Sr6Sb2AsN (space group P21/c) by ML-r²SCAN+rVV10 => estimated least direct gap slope with log volume -0.78 eV
NdLaSe3 (space group Pnma) by ML-r²SCAN+rVV10 (remark: 4f levels left out) => estimated least direct gap slope with log volume 2.41 eV
rubidium dihydrogen phosphate (space group P21/c) by ML-r²SCAN => estimated least direct gap slope with log volume -4.39 eV
SrCu3Hf4O12 (space group Im-3) by ML-r²SCAN => estimated least direct gap slope with log volume -0.49 eV
InKF6 (space group P-1) by ML-r²SCAN+U => estimated least direct gap slope with log volume 0.57 eV
TaYMg2O6 (space group R3) by ML-r²SCAN => estimated least direct gap slope with log volume -1.57 eV
SnCdLi2S4 (space group I-42m) by ML-r²SCAN+rVV10 => estimated least direct gap slope with log volume -2.08 eV
WRb2Br6 (space group C2/m) by ML-r²SCAN+U+rVV10 => estimated least direct gap slope with log volume 1.03 eV
Be2ZnBaO4 (space group P-62c) by ML-r²SCAN => estimated least direct gap slope with log volume -4.31 eV
CaSrSF2 (space group P4mm) by ML-r²SCAN => estimated least direct gap slope with log volume -3.84 eV
AuCoCl5 (space group C2/c) by ML-r²SCAN+U => estimated least direct gap slope with log volume 0.75 eV
ScAgTe2 (space group P-3m1) by ML-r²SCAN+rVV10 => estimated least direct gap slope with log volume 1.78 eV
La3SbO7 (space group Cmcm) by ML-r²SCAN => estimated least direct gap slope with log volume -5.01 eV
CoSbCl7 (space group Imma) by ML-r²SCAN => estimated least direct gap slope with log volume 0.89 eV
AgRb2Sb (space group Cmcm) by ML-r²SCAN => estimated least direct gap slope with log volume -0.37 eV
SnGe7Cl4F12 (space group P213) by ML-r²SCAN+rVV10 => estimated least direct gap slope with log volume 0.62 eV
Ba2ZrWO6 (space group I4/mmm) by ML-r²SCAN => estimated least direct gap slope with log volume 1.83 eV
Cs2SBr6 (space group Fm-3m) by ML-r²SCAN+rVV10 => estimated least direct gap slope with log volume 1.23 eV
ordered Sr0.5Ca0.5Te (space group P63/mmc) by ML-r²SCAN+rVV10 => estimated least direct gap slope with log volume 1.58 eV
C4H12NiN10O2 (space group P21/c) by ML-r²SCAN+rVV10 => estimated least direct gap slope with log volume 1.27 eV
Cs2CaNb6Cl18 (space group R-3) by ML-r²SCAN => estimated least direct gap slope with log volume 0.21 eV
Ta2Co2AlSr3O12 (space group Pm) by ML-r²SCAN+U => estimated least direct gap slope with log volume 2.54 eV
GaCu2EuBa2O7 (space group Ima2) by ML-r²SCAN => estimated least direct gap slope with log volume -0.52 eV
C12H16I3KTiO15 (space group P1) by ML-r²SCAN+U+rVV10 => estimated least direct gap slope with log volume 0.07 eV